Machine-learning estimates, not calculations

Formula & Method & Work of separation [J/m^2] \\
\hline
PtSi(100)/Co$_{2}$Al$_{9}$(101) stack & estimated r2SCAN+rVV10 & 3.38 \\
SrHg(111)/Ru(0001) stack & estimated r2SCAN+rVV10 & 2.27 \\